Q: What does ML-r2SCAN+rVV10 give for melt-quenched amorphous Zn0.34B0.31Al0.21Ca0.14O1.26 (remark: a learned potential made the glass)?
A: The ΔE_f is -2.53 eV atom⁻¹.

Task: estimate the ML-r2SCAN+rVV10 result for amorphous Pt60Ge23Ta11B6 oxide (remark: a learned potential made the glass).
Answer: ΔE_f -1.62 eV atom⁻¹

Task: estimate the ML-r2SCAN+rVV10 result for amorphous Ta83Ba12Ti5 oxide (remark: a learned potential made the glass).
Answer: ΔE_f -3.11 eV atom⁻¹

Q: What does ML-r2SCAN+rVV10 give for melt-quenched amorphous Hf0.34Al0.28Ti0.2W0.18O2.04 (remark: a learned potential made the glass)?
A: The ΔE_f is -3.17 eV atom⁻¹.

Q: What does ML-r2SCAN+rVV10 give for melt-quenched amorphous Ag17Sb49Se34 (remark: a learned potential made the glass)?
A: The ΔE_f is -0.03 eV atom⁻¹.

Q: What does ML-r2SCAN+rVV10 give for amorphous Ge51In9S29Se11 (remark: a learned potential made the glass)?
A: The ΔE_f is -0.14 eV atom⁻¹.

Task: estimate the ML-r2SCAN+rVV10 result for melt-quenched amorphous SiYOxNy (Si:Y = 84:16, O:N = 56:44) (remark: a learned potential made the glass).
Answer: ΔE_f -2.19 eV atom⁻¹

Task: estimate the ML-r2SCAN result for a-Fe83Mg9Si4Y4 (remark: a learned potential made the glass).
Answer: ΔE_f 0.08 eV atom⁻¹

Q: What does ML-r2SCAN+rVV10 give for amorphous Si69P24Ca7 oxide (remark: a learned potential made the glass)?
A: The ΔE_f is -2.82 eV atom⁻¹.

Task: estimate the ML-r2SCAN+rVV10 result for melt-quenched amorphous HfSiAlOxNy (Hf:Si:Al = 42:37:21, O:N = 95:5) (remark: a learned potential made the glass).
Answer: ΔE_f -3.20 eV atom⁻¹

Q: What does ML-r2SCAN give for a-B4Co2Fe81Ir13 (remark: a learned potential made the glass)?
A: The ΔE_f is 0.08 eV atom⁻¹.

Q: What does ML-r2SCAN+rVV10 give for amorphous Ti44La42Sc14 oxide (remark: a learned potential made the glass)?
A: The ΔE_f is -3.63 eV atom⁻¹.